Estimates, from a fitted model

Columns: ML-estimated smallest direct gap [eV]; ML-estimated formation enthalpy [eV/atom]
S3SeTl2 (space group Pnma), 1.86 -0.20
Ga1.88Tb0.12O3, 5.22 -2.4
NaSbSn, 0.55 -0.29
Rb0.03K0.97GaTe2, 1.59 -0.8
Be2SiGeAs4, 1.70 -0.24
SnS0.72O0.28, 1.42 -0.75
Ba7Fe6O22Zr3, 2.45 -2.8
CsI13RhRu3, 0.71 -0.40
BaCsSbSe4, 2.11 -1.1
Mg3Ag2Sn2S8, 2.46 -0.9
Na0.99Tl0.01InTe2 (space group R-3m), 1.49 -0.68
Ga2GePbS6, 3.03 -0.69
CsBiO2, 3.26 -1.4
AlCl3H6TeZr2, 2.68 -0.9
As3Bi3Gd3O19Ta, 4.72 -2.3
BO6Sm3 (space group P-1), 5.58 -3.6
ClOTa, 1.89 -2.1
GaP0.97Bi0.03, 2.20 -0.49
Mo0.99Re0.01Se2 (space group P63/mmc), 1.45 -0.80
BGaP8Sn3Zn3, 1.92 -0.28
Al2NiS4, 1.82 -1.1
Ba4Cd3SeTe6, 1.89 -1.4
La2ZnO4 (space group Fd-3m), 4.52 -3.2
cobalt(III) oxide (Co2O3), 1.92 -1.3